# Surrogate-model predictions

* intermetallic K₂La₁₈Ag₅Ir₉ in P2₁/m: ML-r2SCAN ω_p 1.7 eV